Formula & Symmetry & Theory & Hole mass parallel to the c-axis [mₑ] \\
\hline
Y2HfS5 & Pnma & ML-r2SCAN meta-GGA & 0.7 \\